Task: estimate the ML-r2SCAN+rVV10 and r2SCAN result for SrLaAgTe₃ in P2₁/m.
Answer: infrared intensity sum 1042 km/mol

Q: What does ML-r²SCAN give for LiCdVO₄ in Cmcm?
A: The infrared intensity sum is 4787 km/mol.